Surrogate-model predictions for possibly hypothetical materials (not calculations)

When monoclinic UMoO₆ (#14) is calculated with ML-DFT (r2SCAN), the energy of the next same-spin conduction band above the lowest conduction band is 0.01 eV.
When Co$_{3}$Nb$_{5}$O$_{16}$ (Cm) is calculated with ML-r²SCAN+U, the energy of the next same-spin conduction band above the lowest conduction band is 0.13 eV.
We ran ML-r²SCAN+U on NaCaCrCl6 (P4/m) and found that its energy of the next same-spin conduction band above the lowest conduction band is 0.01 eV.
We ran ML-r²SCAN+U on Ba2NiPtO6 (P-3) and found that its energy of the next same-spin conduction band above the lowest conduction band is 0.02 eV.
When Fe$_{5}$Zn$_{2}$O$_{12}$ (P1) is calculated with ML-r²SCAN+U, the energy of the next same-spin conduction band above the lowest conduction band is 0.15 eV.
When Zn$_{2}$V$_{3}$O$_{8}$ (P31c) is calculated with ML-r²SCAN+U, the energy of the next same-spin conduction band above the lowest conduction band is 0.01 eV.
We ran ML-r²SCAN+U on SrGaRuO$_{6}$ (C2) and found that its energy of the next same-spin conduction band above the lowest conduction band is 0.11 eV.
When Rh2VO3(PO4) (Cm) is calculated with ML-r²SCAN+U, the energy of the next same-spin conduction band above the lowest conduction band is 0.13 eV.
When CrSbSiO6 (P-31c) is calculated with ML-r²SCAN+U, the energy of the next same-spin conduction band above the lowest conduction band is 0.02 eV.
We ran ML-r²SCAN+U on Fr2Cs6UV3Br24 (Fdd2) and found that its energy of the next same-spin conduction band above the lowest conduction band is 0.01 eV.
We ran ML-r²SCAN+U+rVV10 on C$_{6}$H$_{12}$MnO$_{14}$Sn$_{2}$ (P$\bar{1}$) and found that its energy of the next same-spin conduction band above the lowest conduction band is 0.09 eV.
When PuI3Cl (Imma) is calculated with ML-r²SCAN+rVV10, the energy of the next same-spin conduction band above the lowest conduction band is 0.02 eV.
We ran ML-r²SCAN+rVV10 on C$_{4}$H$_{4}$S$_{2}$O$_{10}$V$_{4}$Zn (Cmcm) and found that its energy of the next same-spin conduction band above the lowest conduction band is 0.01 eV.
When NaLi$_{2}$Fe$_{5}$O$_{8}$ (C2) is calculated with ML-r²SCAN+U, the energy of the next same-spin conduction band above the lowest conduction band is 0.04 eV.
When BaSr$_{7}$Ni$_{4}$F$_{24}$ (C2/c) is calculated with ML-r²SCAN+U, the energy of the next same-spin conduction band above the lowest conduction band is 0.01 eV.
We ran ML-r²SCAN+rVV10 on UPBr$_{10}$ (P$\bar{4}$m2) and found that its energy of the next same-spin conduction band above the lowest conduction band is 0.02 eV.
When SnCrV(PO4)2F2 (P1) is calculated with ML-r²SCAN+U, the energy of the next same-spin conduction band above the lowest conduction band is 0.28 eV.
We ran ML-r²SCAN+U on BaSr$_{8}$Mn$_{5}$O$_{19}$ (P2$_{1}$) and found that its energy of the next same-spin conduction band above the lowest conduction band is 0.00 eV.
We ran ML-DFT (r2SCAN) on KNpF$_{6}$ (R$\bar{3}$m) and found that its energy of the next same-spin conduction band above the lowest conduction band is 0.00 eV.
We ran ML-r²SCAN+U on KMnAlS$_{4}$ (P2/m) and found that its energy of the next same-spin conduction band above the lowest conduction band is 0.11 eV.
We ran ML-DFT (r2SCAN) on Rb$_{4}$BaNp$_{3}$O$_{12}$ (P1) and found that its energy of the next same-spin conduction band above the lowest conduction band is 0.04 eV.
We ran ML-DFT (r2SCAN) on Rb6CuGe2O8 (P1) and found that its energy of the next same-spin conduction band above the lowest conduction band is 1.46 eV.
We ran ML-r²SCAN+rVV10 on C$_{16}$H$_{20}$Br$_{2}$CuN$_{4}$O$_{10}$ (P$\bar{1}$) and found that its energy of the next same-spin conduction band above the lowest conduction band is 0.79 eV.
We ran ML-r²SCAN+U on Ca$_{4}$TaMn$_{2}$AsO$_{12}$ (P2$_{1}$/c) and found that its energy of the next same-spin conduction band above the lowest conduction band is 0.12 eV.